Formula	Functional	Remark	Density [g/cm³]
Al2O3–P2O5–CaO glass (35.5 mol% Al2O3, 25.8 mol% P2O5, 38.7 mol% CaO)	ML-r2SCAN+rVV10	a learned potential made the glass	2.83